{"compound": "crystalline Mo₃Ru/amorphous HfO₂ stack", "method": "ML-DFT-r2SCAN", "remark": "a learned potential made the glass; this method failed a lab check", "Φm,eff [eV]": 4.09}
{"compound": "junction between KTaO₃ and BiAlO₃ on BaSnO₃(001)", "method": "an ML model of a dielectric-dependent hybrid + spin-orbit coupling", "remark": "this method failed a lab check", "CBO (BiAlO₃ − KTaO₃) [eV]": -0.54}